Estimates from a network trained on simulations for real and hypothetical materials.

We ran ML-DFT (r2SCAN) on Zn3Ag5NaSe3S3 [P31m] and found that its electronic permittivity is 7.35. We ran ML-DFT (r2SCAN) on Sc2La4Ba2Se4O19 [C2/c] and found that its electronic permittivity by r2SCAN is 4.27. We ran ML-DFT (r2SCAN) on CuBaSiTe3 [Pc] and found that its electronic permittivity by r2SCAN is 7.62. We ran ML-DFT (r2SCAN) on HfP2Se6 [P-31c] and found that its electronic permittivity by r2SCAN is 7.13. We ran ML-hybrid DFT (HSE06) on CuYCsBr6 [P1] and found that its electronic permittivity is 3.42. We ran ML-DFT (r2SCAN) on InMg2CuSe4 [Cm] and found that its electronic permittivity by r2SCAN is 7.00. We ran ML-DFT (r2SCAN) on ZnNa6Cl4F4 [Cm] and found that its electronic permittivity is 2.22. When AlCdAgTe3 [Cmmm] is calculated with ML-r2SCAN and r2SCAN+rVV10, the electronic permittivity is 7.70.